Task: estimate the ML-r2SCAN meta-GGA result for crystalline Al3Os on amorphous ZrO2 (remark: a learned potential made the glass; this method failed a lab check).
Answer: effective workfunction Φ_eff 3.66 eV

Task: estimate the ML-r2SCAN meta-GGA result for crystalline Ru3Hf deposited on a-SiO2 (remark: a learned potential made the glass; this method failed a lab check).
Answer: effective workfunction Φ_eff 4.21 eV

Task: estimate the ML-r2SCAN meta-GGA result for CaRu deposited on a-SiO2 (remark: a learned potential made the glass; this method failed a lab check).
Answer: effective workfunction Φ_eff 3.01 eV

Q: What does ML-r2SCAN meta-GGA give for AlPb deposited on a-HfO2, interfacial oxygen 4.5 nm⁻² (remark: a learned potential made the glass; this method failed a lab check)?
A: The effective workfunction Φ_eff is 3.81 eV.

Q: What does ML-r2SCAN meta-GGA give for crystalline Ti3TaN4 deposited on a-Al2O3, interfacial oxygen 7 nm⁻² (remark: a learned potential made the glass; this method failed a lab check)?
A: The effective workfunction Φ_eff is 5.82 eV.

Q: What does ML-r2SCAN meta-GGA give for Zr3Nb on amorphous ZrO2 (remark: a learned potential made the glass; this method failed a lab check)?
A: The effective workfunction Φ_eff is 3.73 eV.

Task: estimate the ML-r2SCAN meta-GGA result for HoTi deposited on a-ZrO2 (remark: a learned potential made the glass; this method failed a lab check).
Answer: effective workfunction Φ_eff 3.58 eV

Task: estimate the ML-r2SCAN meta-GGA result for crystalline Zr3ScC4 deposited on a-Al2O3 (remark: a learned potential made the glass; this method failed a lab check).
Answer: effective workfunction Φ_eff 3.61 eV

Q: What does ML-r2SCAN meta-GGA give for MnW on amorphous HfO2 with 7 O/nm² between them (remark: a learned potential made the glass; this method failed a lab check)?
A: The effective workfunction Φ_eff is 4.57 eV.

Task: estimate the ML-r2SCAN meta-GGA result for Sr3Pd on amorphous ZrO2 (remark: a learned potential made the glass; this method failed a lab check).
Answer: effective workfunction Φ_eff 3.53 eV

Q: What does ML-r2SCAN meta-GGA give for Mn3Ca deposited on a-Al2O3 (remark: a learned potential made the glass; this method failed a lab check)?
A: The effective workfunction Φ_eff is 3.28 eV.

Q: What does ML-r2SCAN meta-GGA give for crystalline AuRu deposited on a-HfO2 (remark: a learned potential made the glass; this method failed a lab check)?
A: The effective workfunction Φ_eff is 4.90 eV.

Q: What does ML-r2SCAN meta-GGA give for crystalline MnW deposited on a-HfO2, interfacial oxygen 7 nm⁻² (remark: a learned potential made the glass; this method failed a lab check)?
A: The effective workfunction Φ_eff is 4.65 eV.

Task: estimate the ML-r2SCAN meta-GGA result for Sn3Pt deposited on a-HfO2 (remark: a learned potential made the glass; this method failed a lab check).
Answer: effective workfunction Φ_eff 4.29 eV

Q: What does ML-r2SCAN meta-GGA give for LuW deposited on a-HfO2 (remark: a learned potential made the glass; this method failed a lab check)?
A: The effective workfunction Φ_eff is 3.33 eV.

Q: What does ML-r2SCAN meta-GGA give for Ta3Pt deposited on a-HfSiO4 (remark: a learned potential made the glass; this method failed a lab check)?
A: The effective workfunction Φ_eff is 4.20 eV.

Q: What does ML-r2SCAN meta-GGA give for crystalline Mo3TiN4 deposited on a-ZrO2 (remark: a learned potential made the glass; this method failed a lab check)?
A: The effective workfunction Φ_eff is 3.80 eV.

Task: estimate the ML-r2SCAN meta-GGA result for Hf3Ir on amorphous ZrO2 with 4.5 O/nm² between them (remark: a learned potential made the glass; this method failed a lab check).
Answer: effective workfunction Φ_eff 3.57 eV

Q: What does ML-r2SCAN meta-GGA give for crystalline AlW on amorphous Al2O3 (remark: a learned potential made the glass; this method failed a lab check)?
A: The effective workfunction Φ_eff is 3.88 eV.

Task: estimate the ML-r2SCAN meta-GGA result for Ir3Tl deposited on a-Al2O3 (remark: a learned potential made the glass; this method failed a lab check).
Answer: effective workfunction Φ_eff 4.32 eV

Task: estimate the ML-r2SCAN meta-GGA result for Ir3Mo on amorphous HfSiO4 with 2 O/nm² between them (remark: a learned potential made the glass; this method failed a lab check).
Answer: effective workfunction Φ_eff 5.13 eV

Q: What does ML-r2SCAN meta-GGA give for Ba3Lu deposited on a-HfO2 (remark: a learned potential made the glass; this method failed a lab check)?
A: The effective workfunction Φ_eff is 3.25 eV.

Q: What does ML-r2SCAN meta-GGA give for crystalline NbZrN2 deposited on a-ZrO2, interfacial oxygen 2 nm⁻² (remark: a learned potential made the glass; this method failed a lab check)?
A: The effective workfunction Φ_eff is 3.95 eV.

Q: What does ML-r2SCAN meta-GGA give for crystalline HfPbN2 deposited on a-HfO2, interfacial oxygen 4.5 nm⁻² (remark: a learned potential made the glass; this method failed a lab check)?
A: The effective workfunction Φ_eff is 4.49 eV.